Read every value below as a machine-learned estimate of what the stated method would give, not as a calculation or measurement. Some random noise has been added.

Question: For a pair made of a beryllium substitutional and a selenium substitutional in diamond (carbon), what is the complex binding energy (neutral defects, positive = bound) in surrogate hybrid DFT (HSE06)? Answer: 7.0 eV.
The predicted segregation energy per atom (most stable interface position minus a position inside the semiconductor) for B occupying one Si site at the interface that silicon (110) forms with V3Sn (remark: an idealized interface), using surrogate DFT (r2SCAN), is -1.45 eV.
The predicted binding energy (positive if they attract) (between neutral defects) for the ($\mathrm{Ni_{Zn}}$ + $\mathrm{Bi_{Zn}}$) complex in OZn, using surrogate hybrid DFT (HSE06), is 1.45 eV.
The surrogate DFT (r2SCAN) data give the best-site segregation energy (interface minus semiconductor interior) for the O_i defect at the interface of CuAl on silicon (110) (remark: an idealized interface) as about -1.0 eV.
Using surrogate DFT (r2SCAN), we find that the separation energy per unit area (after relaxation, impurity kept on the side that minimizes the energy) for a film of Al3Sc (111) on yttrium oxyfluoride (0001) with 3/4 ML of O at the interface (remark: not checked against measurements) is 0.9 J m-2.
Method: surrogate DFT (r2SCAN); property: interfacial segregation energy; structure: an extra Au atom between lattice sites sitting between the La0.6Al0.4O1.5 film and the germanium (001) surface (remark: an idealized interface; a learned potential made the glass); value: -2.3 eV.
Surrogate hybrid DFT (HSE06) predicts the binding energy of the complex for neutral defects (positive if bound) for a Nb atom occupying a Ge lattice site adjacent to a B interstitial in quartz-type GeO₂ to be 0.48 eV.
The surrogate hybrid DFT (HSE06) prediction for the binding energy for neutral defects (isolated defects minus complex) of substitutional Te paired with substitutional Bi in Ge is about 0.7 eV.
This section concerns Bi on the Si sublattice where V3Pd meets silicon (111) (remark: an idealized interface), whose dopant segregation energy (positive if the dopant prefers the semiconductor interior to every interface site) in surrogate DFT (r2SCAN) is about -1.9 eV.
Question: For Zr on Ge's site next to interstitial O in diamond-cubic Ge (Fd-3m), what is the E$_{b}$ (neutral defects, positive = bound) in surrogate hybrid DFT (HSE06)? Answer: 2.0 eV.
The surrogate hybrid DFT (HSE06) binding energy (positive if they attract) (between neutral defects) for a Na(Si)-Y(Ge) pair in zinc blende Si0.5Ge0.5 (an ordered alloy) is 3.5 eV.
